Machine-learning estimates, not calculations

| formula | method | remark | work of separation [J/m²] |
|---|---|---|---|
| Fm-3m PbS(100) on F-43m CdS(110) | ML-predicted r²SCAN+rVV10 | - | 0.4 |
| film of cubic PtSn2 (110) on orthorhombic Na2PtO2 (010) | ML-predicted r²SCAN+rVV10 | this method failed a lab check: work of separation | 1 |
| R32 Ni3S2(21-31) on C2/m TiO(001) | ML-predicted r²SCAN+rVV10 | - | 2.3 |
| film of tetragonal ditungsten boride (001) on orthorhombic antimony selenide (100) | ML-predicted r²SCAN+rVV10 | this method failed a lab check: work of separation | 2.9 |
| film of fcc silver (111) on tetragonal Hf3Ge2 (100) | ML-predicted r²SCAN+rVV10 | - | 2.3 |
| Pm-3m SmRh(110) on Pm-3n V3Ge(110) | ML-predicted r²SCAN+rVV10 | - | 3.9 |
| P2/c GdTaO4(001) on Pnma NdScO3(100) | ML-predicted r²SCAN+rVV10 | - | 2.1 |
| film of orthorhombic chrome carbide (101) on zircon-type tantalum borate (110) | ML-predicted r²SCAN+rVV10 | this method failed a lab check: work of separation | 1.8 |
| film of trigonal hafnium ditelluride (0001) on monoclinic titanium monoxide (001) | ML-predicted r²SCAN+rVV10 | - | 1.1 |
| film of C15 HfMo2 (100) on β′-TaRu (110) | ML-predicted r²SCAN+rVV10 | - | 5.1 |
| film of C40 tantalum digermanide (10-10) on tetragonal strontium tungstate (112) | ML-predicted r²SCAN+rVV10 | this method failed a lab check: work of separation | 1.1 |
| Rh(001) on AlN(10−10) (wurtzite structure) | ML-predicted r²SCAN+rVV10 | this method failed its lab check | 3.3 |
| Ga(010) on GeO2(101) (rutile structure) | ML-predicted r²SCAN+rVV10 | this method failed a lab check: a work of adhesion's change between two substrates | 1.7 |
| film of fcc silver (111) on tetragonal yttrium disilicide (001) | ML-predicted r²SCAN+rVV10 | - | 1.9 |
| film of orthorhombic yttrium fluoride (010) on fluorite calcium fluoride (110) | ML-predicted r²SCAN+rVV10 | - | 0.5 |
| film of hexagonal LiPd (0001) on orthorhombic TlAgTe (001) | ML-predicted r²SCAN+rVV10 | this method failed a lab check: work of separation | 1.4 |
| film of cubic iridium (110) on tantalum nitride (11-20) [P-62m] | ML-predicted r²SCAN+rVV10 | - | 3.1 |
| film of C15 ScNi2 (110) on cubic beryllium sulfide (110) | ML-predicted r²SCAN+rVV10 | this method failed a lab check: work of separation | 1.8 |
| Pnnm CuSe2(010) on P21/c MoO2(010) | ML-predicted r²SCAN+rVV10 | - | 0.3 |
| film of bcc tungsten (111) on MAX-phase V2GaC (0001) | ML-predicted r²SCAN+rVV10 | - | 4.7 |
| Pm-3m AuZn(110) on Cmc21 Cs2Se3(010) | ML-predicted r²SCAN+rVV10 | this method failed a lab check: work of separation | 0.5 |
| film of CaCu5-type YCo5 (10-10) on cubic niobium carbide (100) | ML-predicted r²SCAN+rVV10 | - | 3.3 |
| film of cubic cesium tellurium chloride (100) on cubic lutetium titanate (100) | ML-predicted r²SCAN+rVV10 | - | 0.7 |
| film of pyrite-type palladium diantimonide (111) on rock-salt indium monotelluride (111) | ML-predicted r²SCAN+rVV10 | - | 1.7 |